ML estimates for materials that may not exist

Formula	Space group	Functional	Remark	Estimated band gap with spin-orbit coupling [eV]
Sr$_2$Ir$_3$PdNi$_4$	Cm, #8	ML-r2SCAN meta-GGA	-	0.00
La$_2$O$_3$ (lanthanum oxide)	P$\bar{4}$2$_1$c, #114	ML-GW (G0W0@r2SCAN)	-	5.48
Cs$_3$Ca$_2$Br$_7$	I4/mmm, #139	ML-HSE06 hybrid DFT	-	5.52
AlSb$_2$P$_4$	R$\bar{3}$m, #166	ML-r2SCAN+rVV10	-	0.00
Ho$_6$UO$_{12}$	R$\bar{3}$, #148	ML-r2SCAN meta-GGA	4f levels left out	1.92
BaMgSi$_2$P$_4$	I$\bar{4}$, #82	ML-HSE06 hybrid DFT	-	1.57
Cs$_2$UO$_4$ (cesium uranate)	I4/mmm, #139	ML-r2SCAN+rVV10	-	1.62
La$_2$Pd$_5$Ni$_5$	I4/mmm, #139	ML-r2SCAN meta-GGA	-	0.00
ScGaAs$_2$	R3m, #160	ML-HSE06 hybrid DFT	-	0.41
RbGaSnF$_6$	P312, #149	ML-HSE06 hybrid DFT	-	5.19
Ba5Ga5Bi	P-6m2	ML-r2SCAN meta-GGA	-	0.02
In$_5$Te$_{20}$Au$_4$Se$_6$	P2/m, #10	ML-r2SCAN+rVV10	-	0.00
WTa$_3$	Cmcm, #63	ML-r2SCAN meta-GGA	-	0.00
La$_4$SbAsSe$_2$	P2/m, #10	ML-r2SCAN+rVV10	-	0.00
Sb$_9$Mo$_6$P$_2$C$_4$	P4/mmm, #123	ML-r2SCAN+rVV10	-	0.00
YGa$_{31}$O$_{48}$	P1, #1	ML-r2SCANh	-	3.96
Al$_5$RuO$_9$	I4$_1$/acd, #142	ML-HSE06 hybrid DFT	-	2.24
CrFe$_{12}$Zn$_3$	P4/mmm, #123	ML-r2SCAN meta-GGA	-	0.00
RaMg2OsH8	P42/mmc	ML-r2SCAN meta-GGA	-	2.43
PtF4	Fmmm	ML-r2SCAN+rVV10	-	1.29
Pt$_2$CaPd	Cmcm, #63	ML-r2SCAN meta-GGA	-	0.00
BaCaMo$_2$O$_8$	I$\bar{4}$m2, #119	ML-HSE06 hybrid DFT	-	5.39
CrTiNbO6	P42nm	ML-r2SCAN+U	-	2.05
LiCaP	F$\bar{4}$3m, #216	ML-HSE06 hybrid DFT	-	2.37